Estimates from a network trained on simulations for known or invented materials (not first-principles results):

InxGa1−xAs (x = 0.8125)/Al0.75Ga0.25As0.0625Sb0.9375 heterojunction on a (001) InP substrate | ML-HSE06 with spin–orbit coupling (remark: this method failed a lab check) | VBO (In0.8125Ga0.1875As relative to Al0.75Ga0.25As0.0625Sb0.9375): -0.43 eV
In0.8125Ga0.1875As0.6875P0.3125/InP on GaAs(001) | ML-HSE06 with spin–orbit coupling (remark: this method failed a lab check) | VBO (In0.8125Ga0.1875As0.6875P0.3125 relative to InP): 0.41 eV
Hg0.25Zn0.75Se0.9375Te0.0625/GaP1−xSbx (x = 0.75) heterojunction on a (001) InP substrate | ML-HSE06 with spin–orbit coupling (remark: this method failed a lab check) | VBO (Hg0.25Zn0.75Se0.9375Te0.0625 relative to GaP0.25Sb0.75): -1.02 eV
Si0.8125Au0.15625Sn0.03125/Si1−xGex (x = 0.375) heterojunction on a (001) Zn0.875Cd0.125Se substrate | ML-HSE06 with spin–orbit coupling (remark: this method failed a lab check) | VBO (Si0.8125Au0.15625Sn0.03125 relative to Si0.625Ge0.375): -0.10 eV
AlxGa1−xAs (x = 0.625)/In0.0625Al0.8125Ga0.125As0.4375P0.5625 heterojunction on a (001) InP substrate | ML-HSE06 with spin–orbit coupling (remark: this method failed a lab check) | VBO (Al0.625Ga0.375As relative to In0.0625Al0.8125Ga0.125As0.4375P0.5625): 0.24 eV
In0.1875Al0.0625Ga0.75Sb/AlxGa1−xSb (x = 0.25) heterojunction on a (001) In0.375Al0.625Sb substrate | ML-HSE06 with spin–orbit coupling (remark: this method failed a lab check) | VBO (In0.1875Al0.0625Ga0.75Sb relative to Al0.25Ga0.75Sb): 0.05 eV
In0.875Al0.125P/AlAs on GaAs0.375Sb0.625(001) | ML-HSE06 with spin–orbit coupling (remark: this method failed a lab check) | VBO (In0.875Al0.125P relative to AlAs): -0.09 eV
AlxGa1−xAs (x = 0.1875)/GaAs heterojunction on a (110) Si substrate | ML-HSE06 with spin–orbit coupling (remark: this method failed a lab check) | VBO (Al0.1875Ga0.8125As relative to GaAs): -0.10 eV
AlxGa1−xAs (x = 0.3125)/GaAs1−xPx (x = 0.4375) heterojunction on a (110) GaAs substrate | ML-HSE06 with spin–orbit coupling (remark: this method failed a lab check) | VBO (Al0.3125Ga0.6875As relative to GaAs0.5625P0.4375): -0.04 eV
AlAs1−xSbx (x = 0.6875)/GaP1−xSbx (x = 0.625) heterojunction on a (001) InP substrate | ML-HSE06 with spin–orbit coupling (remark: this method failed a lab check) | VBO (AlAs0.3125Sb0.6875 relative to GaP0.375Sb0.625): -0.25 eV
Al0.8125Ga0.1875As0.0625Sb0.9375/InxGa1−xAs (x = 0.75) heterojunction on a (001) GaAs substrate | ML-HSE06 with spin–orbit coupling (remark: this method failed a lab check) | VBO (Al0.8125Ga0.1875As0.0625Sb0.9375 relative to In0.75Ga0.25As): 0.50 eV
InxAl1−xP (x = 0.3125)/ZnTe heterojunction on a (001) In0.125Ga0.875As substrate | ML-HSE06 with spin–orbit coupling (remark: this method failed a lab check) | VBO (In0.3125Al0.6875P relative to ZnTe): -0.98 eV
AlSb/AlxGa1−xSb (x = 0.75) heterojunction on a (001) InP substrate | ML-HSE06 with spin–orbit coupling (remark: this method failed a lab check) | VBO (AlSb relative to Al0.75Ga0.25Sb): -0.12 eV
In0.5Ga0.5As0.4375P0.5625/GaAs1−xPx (x = 0.125) heterojunction on a (001) GaAs substrate | ML-HSE06 with spin–orbit coupling (remark: this method failed a lab check) | VBO (In0.5Ga0.5As0.4375P0.5625 relative to GaAs0.875P0.125): -0.11 eV
AlSb/GaAs1−xSbx (x = 0.5) heterojunction on a (001) GaSb substrate | ML-HSE06 with spin–orbit coupling (remark: this method failed a lab check) | VBO (AlSb relative to GaAs0.5Sb0.5): -0.33 eV
In0.375Al0.5625Ga0.0625As0.25Sb0.75/Al0.75Ga0.25As0.1875Sb0.8125 heterojunction on a (001) InP substrate | ML-HSE06 with spin–orbit coupling (remark: this method failed a lab check) | VBO (In0.375Al0.5625Ga0.0625As0.25Sb0.75 relative to Al0.75Ga0.25As0.1875Sb0.8125): 0.16 eV